Machine-learned estimates follow: all values approximate what the named method would give, and none is a calculation or measurement. Some random noise has been added.

The entry for a defect pair in AlAs with an interstitial Hf atom next to Mg substituting for Al (remark: all defects neutral) records the ML-HSE06 defect-defect binding energy as 2.11 eV.
The work of separation (relaxed, with the impurity staying on whichever surface gives the lower energy) that ML-r2SCAN assigns to Pd(111) bonded to SiO2(101) (α-cristobalite structure) with 0.42 ML of Cl in between (remark: not checked against measurements) is 0.0 J/m2.
With exchange and correlation described by ML-HSE06, the pair binding strength (energy by which the neutral pair lies below its separate neutral constituents) for the Ru_i defect and a single S atom replacing Ge side by side in SiGe (F-43m) is 1.7 eV.
For the EuSi2/Ge(110) interface with Si at a site normally held by Ge (remark: an idealized interface), ML-r2SCAN gives the bulk-to-interface segregation energy as -0.2 eV.
In ML-HSE06, the binding energy associated with a single Sc interstitial in the first coordination shell of vanadium at an interstitial site in silicon (remark: all defects neutral) is about 1.17 eV.
According to ML-HSE06, the binding energy (energy released when two neutral defects form a neutral pair) for one In atom in place of a host Ge atom in the first coordination shell of C at an interstitial site in Ge equals 0.7 eV.
This section concerns a defect pair in BAs with S substituting for As next to the B_i defect, whose neutral binding energy (referenced to the two isolated neutral defects, positive if pairing is favoured) in ML-HSE06 is 2.0 eV.
Property: binding energy (drop in energy from two distant neutral defects to one neutral pair); system: one As atom in place of a host C atom next to a single C interstitial in 4H-SiC; ML-HSE06 value: 1.4 eV.
ML-HSE06 predicts the neutral complex binding energy for Br on the Ge sublattice and interstitial Li on neighbouring sites in germanium to be about 1.3 eV.
The table lists the ML-r2SCAN best-site segregation energy (interface minus semiconductor interior) for the Os/Ge(111) interface with the Sn_Ge substitutional defect (remark: an idealized interface) as -0.1 eV.
The predicted defect-defect binding energy for the Nb interstitial and S at a site normally held by O side by side in rutile TiO2 (remark: all defects neutral), using ML-HSE06, is about 0.1 eV.
Going by ML-r2SCAN, the segregation energy (negative when the best interface site is more stable than a site inside the semiconductor) for an interface between NbH2 (relaxed from COD 9009022) and Si(110) containing a substitutional Sb atom (remark: an idealized interface) should be about -1.1 eV.
The value we adopt for the ML-r2SCAN interfacial dopant segregation energy of an extra Co atom between lattice sites where VGe2 meets SiGe(001) (remark: an idealized interface) is about -2.37 eV.
For the relaxed separation work for Pd(001)/TiO2(110) (rutile structure) with F at an areal density of 8.5 nm^-2 between film and substrate (remark: not checked against measurements), the ML-r2SCAN value is about 1.09 J/m².
[ML-r2SCAN+rVV10] The relaxed interfacial work of separation for Rh(001) on PdCoO2(01-12) (delafossite structure) with 11.6 S atoms per square nanometre trapped beneath the film (remark: this method has passed no lab check, and failed one on pairs that react) is 0.8 J/m2.
For Bi at a site normally held by Si paired with Se occupying one Si site at nearest-neighbour distance in SiGe, ordered as zinc blende (the real alloy is random) (remark: all defects neutral), the ML-HSE06 defect-defect binding energy is 0.19 eV.
With ML-HSE06, the trapping energy (energy released when the neutral cluster binds one more neutral interstitial) for a vacancy decorated with four Mg on adjacent substitutional sites in silicon with the Pd interstitial attached is about 2.9 eV.
